# Surrogate-model predictions for materials that may not exist (not simulated directly)

Calculations on Ca2Pd2GeZn in P-6m2, hexagonal with ML-DFT (r2SCAN) yield an A^U of 0.9. With ML-DFT (r2SCAN), we obtain for RhAgZn6 in Pmm2, orthorhombic an A^U of 0.6. With ML-DFT (r2SCAN), we obtain for MgHfPt2 in Fm-3m, cubic an A^U of 1.3. With ML-r2SCAN+rVV10, we obtain for CsRb3Li2Al2Cl12 in C2, monoclinic an A^U of 0.4. With ML-DFT (r2SCAN), we obtain for CdAg13Rh3CS3F22 in P4_2, tetragonal an A^U of 0.8. Calculations on BaVO3Cl in Pnma with ML-DFT (r2SCAN) yield an A^U of 1.5. Calculations on ZnCo3B in Pbam, orthorhombic with ML-DFT (r2SCAN) yield an A^U of 0.7. Calculations on Ba2CoSe3 in Pnma, orthorhombic with ML-r2SCAN+rVV10 yield an A^U of 0.3. With ML-DFT (r2SCAN), we obtain for Pd2PtAl6 in P4/mmm, tetragonal an A^U of 1.1. Calculations on Sc7SbS5 in Cmcm with ML-DFT (r2SCAN) yield an A^U of 0.5. With ML-DFT (r2SCAN), we obtain for Sr2RhPd3Si4 in P-4m2, tetragonal an A^U of 0.9. Calculations on LiAlGe in P4/nmm, tetragonal with ML-DFT (r2SCAN) yield an A^U of 0.26. Calculations on Ti4Si6Sb3AsPt18 in C2, monoclinic with ML-DFT (r2SCAN) yield an A^U of 0.5. Calculations on V4Ga2N in I4_1/amd, tetragonal with ML-r2SCAN+rVV10 yield an A^U of 0.24. Calculations on Chevrel-phase UMo6S8 with ML-r2SCAN+rVV10 yield an A^U of 1.1. Calculations on CrBiSe3 in P2_1/m, monoclinic with ML-r2SCAN+rVV10 yield an A^U of 2.7. Calculations on SrBa2Sn3Te6 in C2/m, monoclinic with ML-r2SCAN+rVV10 yield an A^U of 2.2. With ML-DFT (r2SCAN), we obtain for Sc3C4 in P4/mmm, tetragonal an A^U of 0.4. Calculations on NdMn4B4 in P4_2/n, tetragonal with ML-DFT (r2SCAN) yield an A^U of 0.22. Calculations on BaCa3Sb2Te2S5 in P-1, triclinic with ML-r2SCAN+rVV10 yield an A^U of 1.0. With ML-DFT (r2SCAN), we obtain for Ca4AuC2Sb in P-6m2, hexagonal an A^U of 1.0. Calculations on RhBaO2 in R-3m, rhombohedral with ML-DFT (r2SCAN) yield an A^U of 2.1. With ML-r2SCAN+rVV10, we obtain for CsSb2 in P43212 an A^U of 0.8. With ML-DFT (r2SCAN), we obtain for LaMgAu2Ge2 in P-3m1, trigonal an A^U of 1.1. With ML-DFT (r2SCAN), we obtain for LaRhGe in Pnma, orthorhombic an A^U of 1.0. With ML-DFT (r2SCAN), we obtain for Hf6ScSb2As4 in R-3m, rhombohedral an A^U of 1.0. With ML-DFT (r2SCAN), we obtain for YCu8Ag6SnPt5 in C222, orthorhombic an A^U of 0.5. Calculations on HgInO2 in P-1, triclinic with ML-r2SCAN+rVV10 yield an A^U of 4. Calculations on ScHfRh2Ge2 in P3m1, trigonal with ML-DFT (r2SCAN) yield an A^U of 0.4. With ML-DFT (r2SCAN), we obtain for Na2Ba(SO4)2 in C2/c an A^U of 0.5. Calculations on Ti2IrAg in R-3m, rhombohedral with ML-DFT (r2SCAN) yield an A^U of 1.4. Calculations on Ge3Mn2Ni in Fmm2, orthorhombic with ML-DFT (r2SCAN) yield an A^U of 0.4.